## amorphous SiO2/HfO2 with an oxide layer of 75% Ta and 25% Sr
ML-r2SCAN results
remark: a learned potential made the glass; this method failed a lab check; the HfO2 is largely crystalline
threshold shift: -0.440 V

## amorphous SiO2/HfO2 stack with an oxide layer whose cations are 75% calcium and 25% lithium
ML-r2SCAN results
remark: a learned potential made the glass; this method failed a lab check; the HfO2 is largely crystalline
threshold shift: -0.874 V

## amorphous SiO2/HfO2 with an oxide layer of 50% Ce and 50% Tc
ML-r2SCAN results
remark: a learned potential made the glass; this method failed a lab check; the HfO2 is largely crystalline
threshold shift: -0.403 V

## a-SiO2/BO_x/a-HfO2 (10.9×10¹⁴ B atoms/cm² in the interlayer)
ML-r2SCAN results
remark: a learned potential made the glass; this method failed a lab check; the HfO2 is largely crystalline
threshold shift: -0.140 V

## amorphous SiO2/HfO2 stack with an oxide layer whose cations are 50% carbon and 50% lanthanum
ML-r2SCAN results
remark: a learned potential made the glass; this method failed a lab check; the HfO2 is largely crystalline
threshold shift: -0.609 V

## amorphous SiO2/HfO2 stack with an oxide layer whose cations are 50% beryllium and 50% niobium
ML-r2SCAN results
remark: a learned potential made the glass; this method failed a lab check; the HfO2 is largely crystalline
threshold shift: -0.029 V

## amorphous SiO2/HfO2 stack with an oxide layer whose cations are 50% calcium and 50% germanium
ML-r2SCAN results
remark: a learned potential made the glass; this method failed a lab check; the HfO2 is largely crystalline
threshold shift: -0.467 V

## amorphous SiO2/HfO2 stack with an oxide layer whose cations are 75% germanium and 25% rubidium
ML-r2SCAN results
remark: a learned potential made the glass; this method failed a lab check; the HfO2 is largely crystalline
threshold shift: -0.700 V